Estimates for ideal, clean interfaces

At the surrogate r2SCAN+rVV10 level, Pnma MoGe2(101) on Pnma Ni2Si(100) shows a work per unit area to separate the interface into two free surfaces of 3.45 J m⁻².
At the surrogate r2SCAN+rVV10 level, P63/mmc NiSb(10-10) on Cmcm LaRh(010) shows a work per unit area to separate the interface into two free surfaces of 2.1 J m⁻².
At the surrogate r2SCAN+rVV10 level, tetragonal Ti5Te4 (100) deposited on cubic Nb3Ge (110) shows a work per unit area to separate the interface into two free surfaces of 1.74 J m⁻².
At the surrogate r2SCAN+rVV10 level, rhombohedral Ni3S2 (10-11) deposited on fcc Pt (100) shows a work per unit area to separate the interface into two free surfaces of 2.81 J m⁻².